tetragonal NbNi9Sn2 (#123); ML-r²SCAN; mass per unit volume 9.6 g/cm3